compound; space group; functional; remark; result
Cs4Na3PbBiTe3; C2/m; ML-HSE06+D3; -; predicted bandgap 1.3 eV
TiCr2GeP4Se11; P-3m1; ML-G0W0 with spin-orbit coupling; -; predicted bandgap 0.9 eV
rhombohedral holmium oxide fluoride; -; ML-DFT-r2SCAN; -; directionally averaged lattice thermal conductivity κl at 300 K for a monoisotopic composition (Peierls–Boltzmann equation, r2SCAN) 7 W/m-K
crystalline V3Ag gate on amorphous HfSiO4, with 7 interfacial O atoms per nm²; -; ML-DFT-r2SCAN; a learned potential made the glass; work per unit area to separate the interface without relaxation 1.3 J/m^2